# Surrogate-model predictions for materials that may not exist (not calculations)

Formula	Symmetry	Theory	Remark	Predicted energy band gap [eV]
Ac1 O2 P1 Th1	P3m1	ML-HSE	-	2.24
LiLuSiO4	Pnma	ML-HSE	-	6.63
barium selenide (Ba₄Se₃)	R3̄m	ML-HSE	-	0.00
Al1 As2 Cs5 Li1 Sb1	P6̄2m	ML-HSE	-	1.11
Ba3CeCu2Ag3O7	Fmmm	ML-HSE	-	0.61
At4 Br8 Te9	P1̄	ML-HSE	-	1.43
La2(WO4)3	C2/c	ML-HSE	-	5.56
O7 P2 Ti2	C2/m	ML-HSE	-	2.95
Au6 Ir1 K4 Ni5 Tl2	P1	ML-HSE	-	0.00
Co₂AgZn₃ intermetallic	Amm2	ML-HSE	-	0.00
CsZnI3	Cmc21	ML-HSE	-	4.03
Tutton salt Cs₂Mg(SeO₄)₂·6H₂O	-	ML-HSE	-	6.24
Ba2 F30 Mg5 Mn3 Tl10	C2/c	ML-HSE	-	4.19
Dy6PtCl10	P-1	ML-HSE	4f levels left out	1.03
PbB2O5	Cmcm	ML-HSE	-	2.73
ytterbium iridium gadolinium phosphide (YbIr₄Gd₂P₁₀)	C2/m	ML-HSE	-	0.00